Estimated by a model fitted to DFT

{"compound": "WC-type ZrTe(10-10) on top of orthorhombic PtSi(100)", "method": "estimated r²SCAN+rVV10", "work of separation [J m-2]": 0.82}
{"compound": "hexagonal Pd₂Ge(10-10) on top of hexagonal Sr(10-11)", "method": "estimated r²SCAN+rVV10", "work of separation [J m-2]": 2.21}
{"compound": "Pm-3m Pd3Sn(110) on Pm-3m Na3OCl(110)", "method": "estimated r²SCAN+rVV10", "remark": "this method failed a lab check: work of separation", "work of separation [J m-2]": 1.03}
{"compound": "rutile CoF₂(100) on top of hexagonal CaP(10-10)", "method": "estimated r²SCAN+rVV10", "work of separation [J m-2]": 1.98}
{"compound": "R-3m Y2C(10-14) on C2/m TaSb2(20-1)", "method": "estimated r²SCAN+rVV10", "work of separation [J m-2]": 2.19}
{"compound": "Cu3Au(111) on HfN(110) (rock salt structure)", "method": "estimated r²SCAN+rVV10", "remark": "this method has passed no lab check, and failed one on pairs that react", "work of separation [J m-2]": 3.07}
{"compound": "α-Pt₂Si(100) on top of cubic ThN(111)", "method": "estimated r²SCAN+rVV10", "work of separation [J m-2]": 3.8}
{"compound": "tetragonal MoO₂(100) on top of hexagonal MoTe₂(0001)", "method": "estimated r²SCAN+rVV10", "remark": "this method failed a lab check: work of separation", "work of separation [J m-2]": 0.29}
{"compound": "cubic CoSi(100) on top of hexagonal LiPd(10-10)", "method": "estimated r²SCAN+rVV10", "work of separation [J m-2]": 3.09}
{"compound": "C15 LuIr₂(111) on top of trigonal CaI₂(0001)", "method": "estimated r²SCAN+rVV10", "remark": "this method failed a lab check: work of separation", "work of separation [J m-2]": 0.49}
{"compound": "Pm-3m VTc(110) on P63mc MgTe(11-20)", "method": "estimated r²SCAN+rVV10", "remark": "this method failed a lab check: work of separation", "work of separation [J m-2]": 1.54}
{"compound": "half-Heusler NdPdBi(110) on top of tetragonal BaHI(001)", "method": "estimated r²SCAN+rVV10", "work of separation [J m-2]": 0.5}
{"compound": "hexagonal MoSe₂(0001) on top of trigonal SrMg₂As₂(0001)", "method": "estimated r²SCAN+rVV10", "work of separation [J m-2]": 0.43}
{"compound": "Pu2C3-type Y₂C₃(100) on top of tetragonal BaCu₂O₂(001)", "method": "estimated r²SCAN+rVV10", "remark": "this method failed a lab check: work of separation", "work of separation [J m-2]": 2.03}
{"compound": "cubic ScF₃(110) on top of rhombohedral SmSI(0001)", "method": "estimated r²SCAN+rVV10", "work of separation [J m-2]": 0.2}
{"compound": "cubic ScSb(100) on top of tetragonal BaCu₂O₂(101)", "method": "estimated r²SCAN+rVV10", "remark": "this method failed a lab check: work of separation", "work of separation [J m-2]": 0.7}